Q: What does ML-r2SCAN+rVV10 with HSE06 band edges give for the rock salt-type KBr(110)–Ru(0001) interface?
A: The electron injection barrier is 2.08 eV.

Task: estimate the ML-r2SCAN+rVV10 with HSE06 band edges result for the rock salt-type KBr(110)–Pb(001) interface.
Answer: electron injection barrier 2.45 eV

Task: estimate the ML-r2SCAN+rVV10 with HSE06 band edges result for Sn(100) on Ga2O3(0001) (corundum structure).
Answer: electron injection barrier 1.39 eV

Q: What does ML-r2SCAN+rVV10 with HSE06 band edges give for the rock salt-type NaF(110)–Re(0001) interface?
A: The electron injection barrier is 3.28 eV.

Q: What does ML-r2SCAN+rVV10 with HSE06 band edges give for the ilmenite-type MgTiO3(10−14)–La(001) interface?
A: The electron injection barrier is 0.66 eV.

Task: estimate the ML-r2SCAN+rVV10 with HSE06 band edges result for the zircon-type HfSiO4(101)–Pd(111) interface.
Answer: electron injection barrier 4.53 eV

Q: What does ML-r2SCAN+rVV10 with HSE06 band edges give for the X2 oxyorthosilicate-type Y2SiO5(001)–Pd(111) interface?
A: The electron injection barrier is 4.02 eV.

Task: estimate the ML-r2SCAN+rVV10 with HSE06 band edges result for the K2NiF4-type Sr2TiO4(001)–Pb(001) interface.
Answer: electron injection barrier 0.99 eV

Task: estimate the ML-r2SCAN+rVV10 with HSE06 band edges result for the wolframite-type InTaO4(−111)–Nb(110) interface.
Answer: electron injection barrier 1.40 eV

Q: What does ML-r2SCAN+rVV10 with HSE06 band edges give for the orthorhombic perovskite-type NaTaO3(001)–Ti(0001) interface?
A: The electron injection barrier is 0.01 eV.

Task: estimate the ML-r2SCAN+rVV10 with HSE06 band edges result for the C(111) (diamond type)–CuZn(110) interface.
Answer: electron injection barrier 3.86 eV

Task: estimate the ML-r2SCAN+rVV10 with HSE06 band edges result for the fluorite-type CaF2(110)–NiAl(110) interface.
Answer: electron injection barrier 3.53 eV